compound	symmetry	system	theory	energy cost of swapping two nearby atoms [eV]
Zr3Ag2	R3c	Ag and Zr on each other's sites, charge: 0	ML-DFT-r2SCAN	0.89
cubic HgMg7Se8	#216	Hg_Mg–Mg_Hg double antisite, charge: 0	ML-DFT-r2SCAN	-0.05
lutetium aluminum garnet (Lu3Al5O12)	-	Al_Lu–Lu_Al double antisite, charge: 0	ML-DFT-r2SCAN	3.35
Ni2O3	P-3m1	O and Ni on each other's sites, charge: 0	ML-DFT-r2SCAN	5.69